A fitted model's guesses for real and hypothetical materials (not simulated directly)

ML-r2SCAN gives the Zr-Ir compound Zr₃Ir [R3̄m] a solar absorptivity of the opaque material of 39 %. ML-r2SCAN+rVV10 gives ZnCo₇Si₇Ni₈P₈Ir [Pm] a solar absorptivity of the opaque material of 50 %.